ML estimates for real and hypothetical materials (not simulated directly):

With ML-DFT (r2SCAN), we obtain for TaNi2Ru (P4/mmm, no. 123) an ε″ (interband, 2 eV) of 43.
With ML-DFT (r2SCAN), we obtain for LaNi2Al3 (Cmcm, no. 63) an ε″ (interband, 2 eV) of 19.
With ML-DFT (r2SCAN), we obtain for TaTi4Mn5 (P4/mmm, no. 123) an ε″ (interband, 2 eV) of 19.
Calculations on BaAgGa (P213, no. 198) with ML-DFT (r2SCAN) yield an ε″ (interband, 2 eV) of 19.
Calculations on Y4Ru3Hf (P4/mmm, no. 123) with ML-DFT (r2SCAN) yield an ε″ (interband, 2 eV) of 14.
With ML-DFT (r2SCAN), we obtain for YTaC (Pmmn, no. 59) an ε″ (interband, 2 eV) of 13.
With ML-DFT (r2SCAN), we obtain for Ca4CeSb2Rh8 (Fd-3m, no. 227) an ε″ (interband, 2 eV) of 17.
With ML-DFT (r2SCAN), we obtain for Pd4Ir5Zn (P4/mmm, no. 123) an ε″ (interband, 2 eV) of 23.
Calculations on MnNb2AlFe10Pt10 (I4/mmm, no. 139) with ML-DFT (r2SCAN) yield an ε″ (interband, 2 eV) of 28.
With ML-DFT (r2SCAN), we obtain for Ti4NbB6 (Cmmm) an ε″ (interband, 2 eV) of 19.
Calculations on Ca2ZnN (Cmcm, no. 63) with ML-DFT (r2SCAN) yield an ε″ (interband, 2 eV) of 10.
With ML-DFT (r2SCAN), we obtain for SrCuNi2 (P4/mmm, no. 123) an ε″ (interband, 2 eV) of 15.
With ML-DFT (r2SCAN), we obtain for Sn2SbSe (R-3m, no. 166) an ε″ (interband, 2 eV) of 42.
With ML-DFT (r2SCAN), we obtain for VIrFeCu (F-43m, no. 216) an ε″ (interband, 2 eV) of 32.
Calculations on LiNiCuSn (R3m, no. 160) with ML-DFT (r2SCAN) yield an ε″ (interband, 2 eV) of 7.
Calculations on BaCuGe2Te4 (Cmcm, no. 63) with ML-DFT (r2SCAN) yield an ε″ (interband, 2 eV) of 15.
Calculations on Y4Ga2Co13Ru3 (P-1, no. 2) with ML-DFT (r2SCAN) yield an ε″ (interband, 2 eV) of 24.
With ML-DFT (r2SCAN), we obtain for Ba2PtO4 (I4/mmm) an ε″ (interband, 2 eV) of 1.9.
Calculations on LaTm3Se4 (P3, no. 143) with ML-DFT (r2SCAN) yield an ε″ (interband, 2 eV) of 3.5.
With ML-DFT (r2SCAN), we obtain for NiPo (P63/mmc) an ε″ (interband, 2 eV) of 12.
With ML-DFT (r2SCAN), we obtain for GdAg2Au (Pmmn, no. 59) an ε″ (interband, 2 eV) of 14.
Calculations on La2AlPt3Sn4 (P-4m2, no. 115) with ML-DFT (r2SCAN) yield an ε″ (interband, 2 eV) of 18.
With ML-DFT (r2SCAN), we obtain for Sr13AlGa3Ag5 (I-4m2, no. 119) an ε″ (interband, 2 eV) of 10.
Calculations on Nb4SeSiC2 (P-6m2, no. 187) with ML-DFT (r2SCAN) yield an ε″ (interband, 2 eV) of 20.